Estimates for ideal, clean interfaces

With ML-r2SCAN+rVV10, we obtain for the marcasite-type CuSe2 (010)/monoclinic ScNbO4 (110) interface (remark: this method failed a lab check: work of separation) a work of separation of 0.5 J/m². Calculations on P63/mmc Pt2Si3(10-10) on Fm-3m Ca(100) with ML-r2SCAN+rVV10 yield a work of separation of 2.6 J/m². Calculations on Pm-3n Nb3Te(110) on P-3m1 MgI2(01-11) with ML-r2SCAN+rVV10 (remark: this method failed a lab check: work of separation) yield a work of separation of 1.3 J/m². With ML-r2SCAN+rVV10, we obtain for the cubic Ca (111)/B2 ErMg (111) interface a work of separation of 1.5 J/m². Calculations on the cubic LuPd (100)/cubic TaN (100) interface with ML-r2SCAN+rVV10 yield a work of separation of 2.6 J/m². Calculations on Pnma NiSi(111) on Fm-3m Pd(111) with ML-r2SCAN+rVV10 yield a work of separation of 4.5 J/m². Calculations on TiN(001) on SrSnO3(001) (orthorhombic perovskite structure) with ML-r2SCAN+rVV10 (remark: this method failed a lab check: a work of adhesion's change between two substrates) yield a work of separation of 2.1 J/m². With ML-r2SCAN+rVV10, we obtain for a film of Ce (001) on YTaO4 (010) (remark: this method failed a lab check: a work of adhesion's change between two substrates) a work of separation of 1.4 J/m². Calculations on the hexagonal TiB2 (10-12)/hexagonal AlN (10-10) interface with ML-r2SCAN+rVV10 (remark: this method failed a lab check: work of separation) yield a work of separation of 2.3 J/m². Calculations on the bcc W (100)/rhombohedral RbHoSe2 (10-14) interface with ML-r2SCAN+rVV10 (remark: this method failed a lab check: work of separation) yield a work of separation of 1.4 J/m². With ML-r2SCAN+rVV10, we obtain for the rhombohedral LaCuO3 (10-14)/rutile RuO2 (100) interface a work of separation of 2.4 J/m². With ML-r2SCAN+rVV10, we obtain for the cubic Ni3Ge (111)/cubic InAs (111)A interface (remark: this method failed a lab check: work of separation) a work of separation of 1.7 J/m².